Surrogate-model predictions

formula & method & remark & work of separation [J/m²] \\
\hline
trigonal MgI2(0001) with a tetragonal ThCl4(100) overlayer & ML-r2SCAN+rVV10 & - & 0.17 \\
tetragonal Ta2Se(001) with a tetragonal IrO2(110) overlayer & ML-r2SCAN+rVV10 & - & 0.69 \\
Pm-3m NiAl(110) on P31c Ge3N4(10-10) & ML-r2SCAN+rVV10 & this method failed a lab check: work of separation & 2.35 \\
rhombohedral Ni3S2(10-11) with a hexagonal Zr(0001) overlayer & ML-r2SCAN+rVV10 & - & 3.6 \\
Pmmn Cu3Al(001) on P6/mmm NdGa2(0001) & ML-r2SCAN+rVV10 & - & 2.69 \\
cubic AgI(100) with a cubic Ac(100) overlayer & ML-r2SCAN+rVV10 & this method failed a lab check: work of separation & 1.57 \\
tetragonal PdS(101) with a tetragonal CoPt(100) overlayer & ML-r2SCAN+rVV10 & this method failed a lab check: work of separation & 2.59 \\
orthorhombic Mo2C(111) with a cubic LuPd(110) overlayer & ML-r2SCAN+rVV10 & - & 3.14 \\
cubic NbN(100) with a cubic Ti3AlC(100) overlayer & ML-r2SCAN+rVV10 & - & 2.88 \\
hexagonal NdGa2(10-12) with a cubic HoS(100) overlayer & ML-r2SCAN+rVV10 & - & 1.39 \\
cubic BAs(110) with an orthorhombic Si2N2O(110) overlayer & ML-r2SCAN+rVV10 & - & 1.83 \\
Pm-3m Cu3Au(100) on P-3m1 Sb2Te(0001) & ML-r2SCAN+rVV10 & - & 1.44 \\
Pm-3m BaNbO3(110) on P6/mmm TiB2(10-11) & ML-r2SCAN+rVV10 & - & 1.99 \\
P6/mmm CoSn(10-10) on I4/mmm Ba2ZnN2(001) & ML-r2SCAN+rVV10 & this method failed a lab check: work of separation & 1.61 \\
Rh(001)/N-ended antiperovskite-structured Ti3AlN(111) stack & ML-r2SCAN+rVV10 & this method has passed no lab check, and failed one on pairs that react & 4.65 \\
R-3c Ti2O3(0001) on Fm-3m Ag(111) & ML-r2SCAN+rVV10 & - & 1.83 \\
P4/nmm InBi(001) on P-3m1 SiTe2(0001) & ML-r2SCAN+rVV10 & - & 0.35 \\
orthorhombic K2SO4(001) with a hexagonal Cd(10-10) overlayer & ML-r2SCAN+rVV10 & this method failed a lab check: work of separation & 0.26 \\
trigonal SiO2(10-11) with an orthorhombic NbB(001) overlayer & ML-r2SCAN+rVV10 & this method failed a lab check: work of separation & 2.64 \\
monoclinic NdB3O6(10-1) with a cubic Pd3Sn(100) overlayer & ML-r2SCAN+rVV10 & this method failed a lab check: work of separation & 0.86 \\
tetragonal Na2HgO2(001) with a tetragonal HfO2(001) overlayer & ML-r2SCAN+rVV10 & - & 0.38 \\
orthorhombic SiSe2(110) with a hexagonal InN(11-20) overlayer & ML-r2SCAN+rVV10 & - & 0.33 \\
P4/mbm RbAlF4(001) on Pca21 HfO2(100) & ML-r2SCAN+rVV10 & - & 0.17 \\
cubic NbN(100) with a hexagonal Mg(0001) overlayer & ML-r2SCAN+rVV10 & - & 1.36 \\
cubic Sc3InN(110) with a tetragonal Zr5Te4(100) overlayer & ML-r2SCAN+rVV10 & - & 1.02 \\
I4/mmm NbGa3(112) on P63/mmc Dy(10-11) & ML-r2SCAN+rVV10 & - & 2.72 \\
Pm-3m SrTiO3(100) on Pnnm RuAs2(101) & ML-r2SCAN+rVV10 & - & 1.07 \\
orthorhombic TaB(001) with a trigonal Ti2O(10-10) overlayer & ML-r2SCAN+rVV10 & - & 5.09 \\
cubic KH(100) with a cubic ZnCr2O4(100) overlayer & ML-r2SCAN+rVV10 & - & 1.37 \\
cubic CoSi2(110) with a cubic NdS(100) overlayer & ML-r2SCAN+rVV10 & - & 1.91 \\
cubic Ag2O(110) with a cubic Au(110) overlayer & ML-r2SCAN+rVV10 & this method failed a lab check: work of separation & 1.81 \\
tetragonal MoO2(100) with an orthorhombic TiB(210) overlayer & ML-r2SCAN+rVV10 & - & 3.19 \\